Learned estimates of DFT results for known or invented materials

1. O5Os2 (space group C2/c, no. 15), (20-1) surface plane: ML-r2SCAN adsorption energy of S by r2SCAN 0.00 eV
2. Ba2DyO6Ta (space group P21/c, no. 14), (001) surface plane: ML-r2SCAN surface energy 1.13 J/m2